Ba$_2$Sr$_2$MgGe$_8$Pd (space group Amm2, No. 38) by ML-r2SCAN meta-GGA -> elastic constant (C66) 30.1 GPa
La2TiO4(OH)2 (space group Cc) by ML-r2SCAN meta-GGA -> elastic constant (C66) 40.9 GPa
In5Si5Br (space group Pmn21) by ML-r2SCAN meta-GGA -> elastic constant (C66) 22.9 GPa
LaAuInGa (space group C2/m, No. 12) by ML-r2SCAN meta-GGA -> elastic constant (C66) 38.5 GPa